| Compound | Symmetry | Case | Functional | Surface energy [J/m2] |
|---|---|---|---|---|
| Ni<sub>2</sub>WTaB<sub>2</sub>(010) surface | Pmn2<sub>1</sub>, no. 31 | - | ML-r²SCAN+rVV10 | 3.51 |
| Ba<sub>4</sub>As<sub>2</sub>S(310) surface | I-42d, no. 122 | - | ML-r²SCAN+rVV10 | 0.68 |
| Hg2ZnTe3 | Cc | (010) surface | ML-r²SCAN+rVV10 | 0.31 |
| Sb<sub>2</sub>As<sub>2</sub>Se<sub>3</sub>(0001) surface | R-3m, no. 166 | - | ML-r²SCAN+D4 | 0.14 |
| HfZnSn2 | P3m1 | (11-20) surface | ML-r2SCAN | 0.72 |
| AcAsO<sub>4</sub>(301) surface | Pnma, no. 62 | - | ML-r²SCAN+rVV10 | 0.92 |
| AlIn<sub>8</sub>Cu<sub>3</sub>(101) surface | P422, no. 89 | - | ML-PBEsol | 0.71 |
| V<sub>7</sub>Cu<sub>16</sub>Ru(201) surface | Cm, no. 8 | - | ML-r2SCAN | 2.02 |